Estimates for ideal, clean interfaces

| crystal | method | remark | work of separation [J m-2] |
|---|---|---|---|
| I4/mmm In(101) on P-3m1 SiTe2(0001) | ML-estimated r²SCAN+rVV10 | - | 0.7 |
| F4̄3m BP (100) covered by Fd3̄m LiGa (100) | ML-estimated r²SCAN+rVV10 | this method failed a lab check: work of separation | 2.5 |
| R3̄m MgAl₂Se₄ (0001) covered by P6₃/mmc Zr₂InN (101̄0) | ML-estimated r²SCAN+rVV10 | this method failed a lab check: work of separation | 0.5 |
| R3̄m KPrO₂ (101̄4) covered by Fddd Sc₂Se₃ (001) | ML-estimated r²SCAN+rVV10 | - | 0.7 |